Task: estimate the ML-r²SCAN+rVV10 result for a (010) slab of sinnerite (Cu6As4S9) (from the bulk band edges).
Answer: ionization potential 4.92 eV

Q: What does ML-DFT-r2SCAN give for Ba8In2Co3Sn14Rh3 in P1?
A: The plasma frequency is 1.65 eV.

Task: estimate the ML-HSE06+SOC result for AlAs0.5625Sb0.4375/Hg0.5Zn0.5Se0.3125Te0.6875 on InAs(110) (remark: this method failed a lab check).
Answer: electron barrier from the first layer into the second -0.76 eV

Q: What does ML-r²SCAN with HSE06 band edges give for the point defect Va_O in barium calcium titanium oxide (BaCa2Ti3O9) in P-1 (remark: further charges may be stable)?
A: The transition level above valence band (0/-1) is 4.04 eV.

Task: estimate the ML-DFT-r2SCAN result for KZn2(BO3)Cl2 in R32.
Answer: hole mass 2.73 m_e

Task: estimate the ML-RPBE result for a (101) slab of Ti-W-Ga compound Ti2WGa in P4/mmm.
Answer: adsorption energy of CO by RPBE -2.41 eV

Task: estimate the ML-HSE06+SOC result for ZnSe/In0.1875Al0.375Ga0.4375P, coherently strained to (110)-oriented InP (remark: this method failed a lab check).
Answer: electron barrier from the first layer into the second 0.14 eV

Task: estimate the ML-DFT-r2SCAN result for non-crystalline 50HfO2-34TeO2-16SiO2 (mol%) (remark: a learned potential made the glass).
Answer: static dielectric constant 14.4

Task: estimate the ML-DFT-r2SCAN result for hafnium iron boride (Hf2FeB6) in P6/mmm.
Answer: predicted band gap 0.00 eV

Q: What does ML-DFT-r2SCAN give for HgBa in P63/mmc?
A: The formation energy is -0.52 eV/atom.

Q: What does an ML model of a learned potential give for non-crystalline As28Se62S10?
A: The density is 4.02 g/cm³.

Task: estimate the ML-r²SCAN+rVV10 result for calcium lanthanum selenide (CaLaSe2) in I41/amd.
Answer: predicted band gap 0.00 eV

Task: estimate the ML-DFT-r2SCAN result for a (110) slab of yttrium gallium nitride (YGa3N4) in P-43m.
Answer: ionization potential 4.56 eV

Q: What does ML-DFT-r2SCAN give for a (114) slab of calcium silver zinc silicide (CaAgZnSi2) in I-4m2?
A: The work function is 4.09 eV.

Task: estimate the ML-r²SCAN+U result for a (110) slab of aluminum vanadium oxide (Al2VO4) in P4122.
Answer: ionization potential 3.88 eV

Q: What does ML-DFT-r2SCAN give for a solid solution of niobium in aluminum at a temperature of 400 K?
A: The free energy of segregation to grain boundaries is -0.39 eV.

Task: estimate the ML-r²SCAN+rVV10 result for the La-Ac compound LaAc3 in P63/mmc.
Answer: shear modulus 13.3 GPa

Task: estimate the ML-r²SCAN with HSE06 band edges result for the point defect O_i in La6TeO12 in R-3 (Δμ at the growth limit of lowest defect ΔHf) (remark: further charges may be stable).
Answer: formation energy with Fermi level in mid gap 1.19 eV

Task: estimate the ML-r²SCAN+rVV10 result for Zr(SiO3)2 in Amm2.
Answer: predicted band gap 5.19 eV

Task: estimate the ML-r²SCAN+rVV10 result for the (110) SiSe2 surface in I-42d (from the bulk band edges).
Answer: ionization potential 6.89 eV

Task: estimate the ML-r²SCAN+rVV10 result for the La-Co-Pd compound La12Co5Pd in C2/m.
Answer: predicted band gap 0.00 eV

Q: What does ML-r²SCAN with HSE06 band edges give for the point defect N_O in iron molybdenum oxide (Fe2MoO4) in P-1 (Δμ at the growth limit of lowest defect ΔHf) (remark: further charges may be stable)?
A: The formation energy with Fermi level in mid gap is 1.23 eV.

Q: What does ML-HSE06+SOC give for AlGaAs (Al fraction 0.3125)/SiGe (Ge fraction 0.75), coherently strained to (001)-oriented Ge (remark: this method failed a lab check)?
A: The electron barrier from the first layer into the second is -0.20 eV.

Q: What does ML-r²SCAN with HSE06 band edges give for the point defect Va_S in silver aluminum sulfide (AgAlS2) in P-4m2 (remark: further charges may be stable)?
A: The transition level above valence band (0/-1) is 2.08 eV.